Approximate values from a learned model for real and hypothetical materials (not calculations).

Compound & Symmetry & Case & Method & Remark & Result \\
\hline
amorphous SiO2–HfO2 dielectric stack incorporating a layer of Ce–Pa–O with cation fractions of 75% Ce and 25% Pa & - & - & ML-r2SCAN & a learned potential made the glass; this method failed a lab check; the HfO2 is largely crystalline & ΔV_T -0.45 V \\
TaTi6Cd2N5 & P21/m & - & ML-r2SCAN & - & electron-phonon resistivity at 300 K 48 μΩ-cm \\
glassy S77In15Ga8 & - & - & ML-r2SCAN+rVV10 & a learned potential made the glass & formation energy -0.3 eV atom⁻¹ \\
Rb5LiO2Te & P4/mmm, No. 123 & tellurium self-interstitial & ML-r2SCAN with HSE06 band edges & further charges may be stable & charge-state transition level (0/+) referenced to the VBM 0.4 eV \\
SrTl (100) on top of La2O2S (0001), fit 3 & - & - & ML-r2SCAN+rVV10 with HSE06 band edges & this method failed a lab check & electron injection barrier 1.0 eV \\
Sc3BiSb2 & P6_3/mmc, No. 194 & (10-13)-oriented surface & ML-r2SCAN & - & specific surface energy 0.9 J m⁻² \\
CaLaCr2Te2O12 & P-31c, No. 163 & (10-12)-oriented surface & ML-r2SCAN+U & - & VBM depth below vacuum 5.5 eV \\
Sr3Pt4As4 & Pmmm, No. 47 & - & ML-r2SCAN & - & plasma frequency 3.2 eV \\
AlxGa1−xP (x = 0.8125)/InxAl1−xP (x = 0.25) heterojunction, coherently strained to (001)-oriented GaAs & - & - & ML-HSE06 with spin–orbit coupling & this method failed a lab check & electron barrier from Al0.8125Ga0.1875P into In0.25Al0.75P 0.1 eV \\
LaScO3/LaAlO3 heterojunction, coherently strained to (001)-oriented AgTa0.25Sb0.75O3 & - & - & an ML model of a dielectric-dependent hybrid with spin–orbit coupling & this method failed a lab check & electron barrier from LaScO3 into LaAlO3 -0.8 eV \\
rubidium bromide & P6_3mc, No. 186 & - & ML-r2SCAN and r2SCAN+rVV10 & - & high-frequency dielectric constant 2.4 \\
amorphous SiO2–HfO2 dielectric stack incorporating a layer of In–W–O with cation fractions of 50% In and 50% W & - & - & ML-r2SCAN & a learned potential made the glass; this method failed a lab check; the HfO2 is largely crystalline & ΔV_T -0.20 V \\
La2MoMn3Ge4 & Pm, No. 6 & (102)-oriented surface & ML-r2SCAN & - & specific surface energy 1.1 J m⁻² \\
Ag2SnTe2S & Cmc21 & - & ML-r2SCAN+rVV10, without spin-orbit coupling, over all directions & - & m_e* 0.09 m_e \\
disilicon dinitride oxide & Cmc2_1, No. 36 & carbon substitutional on nitrogen & an ML model of the study of a defect (r2SCAN, against HSE06's band edges) & further charges may be stable & E_f(defect) at E_F = (E_V + E_C)/2 for the most favorable chemical potentials 1.5 eV \\
CuPd(110) on BaF2(111) (fluorite structure) & - & - & ML-r2SCAN+rVV10 with HSE06 band edges & - & electron injection barrier 3.8 eV \\